Calculated results with some random noise added

Within approximate HSE06, Ta substituting for Hf beside La substituting for Hf in polar orthorhombic HfO2 is found to have a position of the -1/-3 level above the VBM of 5.58 eV.
Within approximate HSE06, the S_C substitutional defect immediately neighbouring the P_C substitutional defect in 4H-SiC in P63mc is found to have a +3/+2 level relative to the VBM of 2.07 eV.
Within approximate HSE06, a complex of Ti on the Ga sublattice and one Sn atom in place of a host Ga atom at nearest-neighbour separation in beta-Ga2O3 in C2/m is found to have a transition level for +2/+1 relative to the VBM of 3.43 eV.